Wherever a method is named below, the value is a machine-learned estimate of what it would give, not a calculation or measurement. Some random noise has been added.

At the ML-r²SCAN level, the work of separation for the Pt(001)/Sr-terminated orthorhombic perovskite-type SrHfO₃(101) stack with 1.2e15 Si atoms per square centimetre between the layers (remark: not checked against measurements) is about 1.09 J/m².
Evaluating the interfacial work of separation (both surfaces relaxed, impurity retained by the one that binds it more strongly) for Nb(110)/delafossite-type PtCoO₂(011̄2) with a sheet density of 7.2e14 N atoms per cm² between film and substrate (remark: not checked against measurements) with ML-r²SCAN gives about 2.45 J/m².
Within the ML-r²SCAN approximation, the work of separation after relaxation for the interface between Pd(001) and rutile-type IrO₂(110) containing 3.0e14 atoms/cm² of O (remark: not checked against measurements) takes the value 1.89 J/m².
Our ML-r2SCAN+rVV10 estimate of the work of adhesion (energy per area to part the interface into relaxed surfaces, leaving the impurity where the energy is lower) for Ta(110)/anti-rutile-type Ti₂N(111) with Al impurities at 2.3e14 cm⁻² between film and substrate (remark: this method has passed no lab check, and failed one on pairs that react) is 3.5 J/m².
The ML-r²SCAN result for the relaxed film-substrate work of separation of TaN(001) (rock salt type) coated with TiN(001), with 13.0 atoms of O per square nanometre at the boundary (remark: not checked against measurements) is 0.98 J/m².
Density functional theory with ML-r²SCAN puts the work of adhesion (energy per area to part the interface into relaxed surfaces, leaving the impurity where the energy is lower) for the Cu(111)/Al-terminated 211 MAX-type Nb₂AlC(0001) junction incorporating 5.3 atoms of N per square nanometre (remark: not checked against measurements) at 1.94 J/m².
The short answer is that the ML-r²SCAN relaxed separation work (lower of the values for leaving the impurity on the film or on the substrate) for the Bi(0001)/fluorite-type ThO₂(111) stack with 6.6e14 atoms/cm² of Ti between the layers (remark: not checked against measurements) is 0.9 J/m².
We report the ML-r²SCAN work of separation for a film of W(110) on B-type pentoxide-type Nb₂O₅(111) with N at 1/4 monolayer coverage at the interface (remark: not checked against measurements) as 1.04 J/m².
In the ML-r2SCAN+rVV10 description of Ti-terminated aluminium diboride-type TiB₂(0001) coated with Au(111), with Zr at 1.8 atoms per nm² at the boundary (remark: this method has passed no lab check, and failed one on pairs that react), the separation energy per unit area (after relaxation, impurity kept on the side that minimizes the energy) is 4.6 J/m².
For NiAl(110)/ζ-Fe2N-type V₂C(111) with 0.18 ML of F between film and substrate (remark: this method has passed no lab check, and failed one on pairs that react), we find the ML-r2SCAN+rVV10 interfacial work of separation (both surfaces relaxed, impurity retained by the one that binds it more strongly) to be about 1.7 J/m².
For reference, the ML-r2SCAN+rVV10 work of adhesion (energy per area to part the interface into relaxed surfaces, leaving the impurity where the energy is lower) for CuAu(101) bonded to tugarinovite-type WO₂(100) with 11.5 atoms of C per square nanometre in between (remark: this method has passed no lab check, and failed one on pairs that react) is 1.2 J/m².
[ML-r2SCAN+rVV10] The relaxed work of separation (cost per unit area of detaching the film, with the impurity on the more favourable face) for a layer of Cu₃Au(111) on a substrate of rock salt-type MgO(001) with 3.0 atoms/nm² of S sandwiched between them (remark: this method failed a lab check: a work of adhesion's change between two substrates) is 0.7 J/m².
For Mo(110) on TaN-terminated ε-Fe2N-type Ta₂N(112̄1) with an amount of F equivalent to 0.56 ML between them (remark: this method has passed no lab check, and failed one on pairs that react), the ML-r2SCAN+rVV10 relaxed film-substrate work of separation is about 0.70 J/m².
